## NiPd4Au3 (P4/mmm, No. 123)
ML-r²SCAN results
Im ε_inter at ħω = 1.25 eV: 32.9

## Y2RhSi3Zn4 (P-4m2, No. 115)
ML-r²SCAN results
Im ε_inter at ħω = 1.25 eV: 23.8

## MgMo3Si7 (R-3c, No. 167)
ML-r²SCAN results
Im ε_inter at ħω = 1.25 eV: 11.7

## TaNbZr (Fmmm, No. 69)
ML-r²SCAN results
Im ε_inter at ħω = 1.25 eV: 32.7